Machine-learning estimates, not calculations

1. cubic HfC(100) grown on orthorhombic As<sub>2</sub>O<sub>5</sub>(100): surrogate r2SCAN+rVV10 (remark: this method failed a lab check: work of separation) work of separation 2.31 J/m²
2. antifluorite Rh<sub>2</sub>P(100) grown on rhombohedral Bi<sub>4</sub>Te<sub>3</sub>(10-11): surrogate r2SCAN+rVV10 (remark: this method failed a lab check: work of separation) work of separation 2.85 J/m²
3. CsCl-type TbMg(110) grown on orthorhombic GeF<sub>2</sub>(100): surrogate r2SCAN+rVV10 (remark: this method failed a lab check: work of separation) work of separation 2.5 J/m²
4. Ce(111) on MgSiN2(100) (β-NaFeO2 structure): surrogate r2SCAN+rVV10 (remark: this method failed its lab check) work of separation 2.26 J/m²
5. hexagonal NbSe<sub>2</sub>(0001) grown on rhombohedral Ba<sub>2</sub>PCl(0001): surrogate r2SCAN+rVV10 (remark: this method failed a lab check: work of separation) work of separation 0.3 J/m²
6. monoclinic Ir<sub>4</sub>Si<sub>5</sub>(001) grown on tetragonal InPS<sub>4</sub>(100): surrogate r2SCAN+rVV10 (remark: this method failed a lab check: work of separation) work of separation 1.1 J/m²
7. monoclinic Ta<sub>6</sub>S(10-1) grown on t-HfO<sub>2</sub>(001): surrogate r2SCAN+rVV10 (remark: this method failed a lab check: work of separation) work of separation 2.06 J/m²
8. trigonal AgScSe<sub>2</sub>(10-10) grown on α-CaF<sub>2</sub>(111): surrogate r2SCAN+rVV10 work of separation 0.7 J/m²
9. Fm-3m Ba2MgWO6(100) on Fm-3m BaO(100): surrogate r2SCAN+rVV10 work of separation 2.71 J/m²
10. tetragonal MoSi<sub>2</sub>(110) grown on cubic TiN(100): surrogate r2SCAN+rVV10 work of separation 1.83 J/m²
11. cubic AuZn(110) grown on tetragonal ZnF<sub>2</sub>(110): surrogate r2SCAN+rVV10 (remark: this method failed a lab check: work of separation) work of separation 0.62 J/m²
12. face-centered cubic Au(110) grown on monoclinic MoO<sub>2</sub>(100): surrogate r2SCAN+rVV10 work of separation 1.15 J/m²
13. cubic C(100) grown on cubic PbF<sub>2</sub>(111): surrogate r2SCAN+rVV10 work of separation 0.88 J/m²
14. tetragonal ZrSiSe(001) grown on orthorhombic Si<sub>2</sub>CN<sub>4</sub>(100): surrogate r2SCAN+rVV10 (remark: this method failed a lab check: work of separation) work of separation 0.31 J/m²
15. rhombohedral InSe(0001) grown on tetragonal Ba<sub>2</sub>SnO<sub>4</sub>(001): surrogate r2SCAN+rVV10 work of separation 0.29 J/m²
16. tetragonal BaHI(001) grown on trigonal GeO<sub>2</sub>(10-11): surrogate r2SCAN+rVV10 work of separation 0.4 J/m²